# Approximate values from a learned model (not first-principles results)

At the ML-r2SCAN+rVV10 level, TiAl(101) on MgCO3(10−14) (calcite structure) (remark: this method failed a lab check) shows a W_sep of 0.64 J/m2.